| Formula | Functional | Schottky barrier to the conduction band [eV] |
|---|---|---|
| YF₃(111) (β-YF3 structure) with an Ag(001) overlayer | ML-r2SCAN+rVV10 with HSE06 band edges | 4.05 |
| LiAlO₂(100) (γ-LiAlO2 structure) with a Re(0001) overlayer | ML-r2SCAN+rVV10 with HSE06 band edges | 2.42 |
| Mg(0001) on KCl(110) (rock salt structure) | ML-r2SCAN+rVV10 with HSE06 band edges | 2.11 |
| La(111) on Li3PO4(110) (lithiophosphate structure) | ML-r2SCAN+rVV10 with HSE06 band edges | 3.02 |
| Si₃N₄(0001) (β-silicon nitride structure) with a Pd(001) overlayer | ML-r2SCAN+rVV10 with HSE06 band edges | 4.20 |
| Na(110) on LiYF4(101) (scheelite structure) | ML-r2SCAN+rVV10 with HSE06 band edges | 2.13 |
| MgO(001) (rock salt structure) with a Sr(111) overlayer | ML-r2SCAN+rVV10 with HSE06 band edges | 2.13 |
| Cu(001) on ZnTiO3(0001) (ilmenite structure) | ML-r2SCAN+rVV10 with HSE06 band edges | 1.83 |
| Ga₂O₃(010) (β-gallia structure) with a Re(0001) overlayer | ML-r2SCAN+rVV10 with HSE06 band edges | 0.94 |
| ZnO(112̄0) (wurtzite structure) with an Al(001) overlayer | ML-r2SCAN+rVV10 with HSE06 band edges | -0.35 |
| InTaO₄(1̄11) (wolframite structure) with a CuPd(110) overlayer | ML-r2SCAN+rVV10 with HSE06 band edges | 2.33 |
| LaOBr(001) (matlockite structure) with an Os(0001) overlayer | ML-r2SCAN+rVV10 with HSE06 band edges | 1.73 |
| YAlO₃(100) (orthorhombic perovskite structure) with a CuPd(110) overlayer | ML-r2SCAN+rVV10 with HSE06 band edges | 3.72 |
| LaOBr(001) (matlockite structure) with a Ni(001) overlayer | ML-r2SCAN+rVV10 with HSE06 band edges | 1.42 |
| Ga(010) on C(111) (diamond structure) | ML-r2SCAN+rVV10 with HSE06 band edges | 3.90 |
| B₂O₃(011̄1) (trigonal boria structure) with a Rh(001) overlayer | ML-r2SCAN+rVV10 with HSE06 band edges | 3.62 |
| CaWO₄(112) (scheelite structure) with a Nb(110) overlayer | ML-r2SCAN+rVV10 with HSE06 band edges | 1.05 |
| WO₃(010) (monoclinic tungsten trioxide structure) with a Cd(0001) overlayer | ML-r2SCAN+rVV10 with HSE06 band edges | 0.10 |
| YPO₄(100) (zircon structure) with an Ag(111) overlayer | ML-r2SCAN+rVV10 with HSE06 band edges | 3.57 |
| Nb(110) on Li2CO3(001) (zabuyelite structure) | ML-r2SCAN+rVV10 with HSE06 band edges | 2.72 |
| Rh(111) on WO3(001) (monoclinic tungsten trioxide structure) | ML-r2SCAN+rVV10 with HSE06 band edges | 0.29 |
| Si₃N₄(0001) (β-silicon nitride structure) with a CuPd(110) overlayer | ML-r2SCAN+rVV10 with HSE06 band edges | 4.03 |
| AlF₃(011̄2) (rhombohedral trifluoride structure) with a Ba(110) overlayer | ML-r2SCAN+rVV10 with HSE06 band edges | 1.81 |
| CaCO₃(101̄4) (calcite structure) with a Cu(001) overlayer | ML-r2SCAN+rVV10 with HSE06 band edges | 3.50 |